Estimated by a model fitted to DFT

| Crystal | Space group | System | Functional | Remark | Result |
|---|---|---|---|---|---|
| sinoite (Si2N2O) | - | nearest-neighbor pair of a lithium interstitial and a boron atom occupying a silicon site | ML-estimated HSE06 | shallow levels aren't counted | transition level for +1/0 relative to the VBM 0.34 eV |
| HfZrO4 | - | Fe(i) [+1], ordered ferroelectric | ML-predicted r2SCAN | - | hopping barrier for long-range diffusion 1.72 eV |
| 2H-WSe2 | P63/mmc | Fe atom occupying a W site paired with a La atom occupying a W site | estimated HSE06 | - | binding energy associated with Fe_W(0) + La_W(-1) → Fe_W–La_W(-1) 0.29 eV |
| diamond-cubic Ge | - | nearest-neighbor pair of strontium in place of one germanium atom and a Si_Ge substitution | estimated HSE06 | - | binding energy, neutral complex from neutral partners 0.26 eV |